Estimates, from a fitted model

Columns: ML-estimated energy gap [eV]; ML-estimated volume per atom [Å³]; ML-estimated static dielectric constant; ML-estimated electronic permittivity
TlBiSO: 1.05, 22.5, 103, 11
Sr3AlN3: 1.71, 18.35, 15.1, 5.2
Cu2Sn0.7Si0.3S3: 1.34, 19.41, 11.8, 8
CsAl0.5B0.5Te2: 2.09, 38.7, 7.6, 4.8
Bi0.46Sb1.54Se2.77S0.23: 1.00, 26.9, 96, 16
cubic K2Ge0.2Pt0.8I6 (Fm-3m): 1.31, 38.6, 8.3, 5.3
FeRh2Se4: 0.44, 18.33, 21.1, 20
Ba2Ti4O9F2: 3.20, 12.93, 37.9, 4.4
TbCd3P3: 1.00, 22.9, 20.0, 12
Zn4S6Si: 3.60, 19.83, 9.0, 5.4
orthorhombic Ba2TmInTe5 (Cmc21): 1.34, 35.3, 15.5, 7.3
TlNbOBr3.6I0.4: 1.82, 28.8, 16.9, 5.5
HgSnB3S7: 2.37, 20.4, 12.0, 5.9
Al0.4In0.6N: 2.38, 13.14, 10.7, 5.3
Ba3AsN: 1.06, 30.7, 33.7, 9
TlHg2GaSe4: 1.43, 27.0, 23.3, 8